Machine-learning estimates, not calculations

ML-r²SCAN run on monoclinic hafnium dioxide, vanadium interstitial migration, q=+2 finished: migration barrier = 2.97 eV
ML-estimated HSE06 run on tetragonal SrTiO3, Mg_Ti substitution beside substitutional silver on the strontium sublattice (remark: shallow levels aren't counted) finished: +1/0 level, VBM-referenced = 0.48 eV